K4InPo2Cl7 [P-1], (1-10) surface, from the bulk band edges | ML-HSE | IP: 5.3 eV
interface between a-Ti0.8Ta0.2O2.1 and WS2 monolayer | ML-r2SCAN with hybrid band edges (remark: a learned potential made the glass; this method failed a lab check) | conduction band discontinuity (Ti0.8Ta0.2O2.1 relative to WS2): 0.1 eV